Estimates, from a fitted model

# ML-estimated fundamental band gap [electron-volts]
Na₂ZnO₂: 3.45
Na₃YB₄O₉: 4.89
EuGe₂N₂O₂: 2.27
monoclinic KScSiSe₄ (space group P2₁, no. 4): 2.09
ISTl: 2.00
Na₂Zn(GeTe₃)₂: 1.09
AgSn₂P₁.₈As₁.₂O₁₂: 3.82
Gd₁.₃₄Sc₀.₆₆Se₃: 1.08
Sr₂FeBiS₅: 1.01
Ca₄SbP₀.₆As₀.₄O: 1.57
Zr₄CaLa₄O₁₅: 5.18
Ge0.2Sn0.8S: 1.28
Ba₂As₁.₇Sb₀.₃S₅: 2.05
Ni₃Al₂Si₆O₁₈: 5.08
Cu₃AgGa₄S₈: 2.39
Na2O15Sr4V4: 3.44
Ce₈As₂S₁₅: 2.11
Ca₂EuSb₂: 1.04
Ga₀.₉₄Y₀.₀₆Zr₄Se₈: 0.64
Y₃Cd₅I₀.₆Br₀.₄O₉: 3.10
Zn0.85Hg0.15S: 2.62
Cu₂Si₀.₈₅As₀.₁₅S₃: 2.15
K₄Sb₂Sr: 1.19
Na₇Sc₇P₈O₃₄: 5.99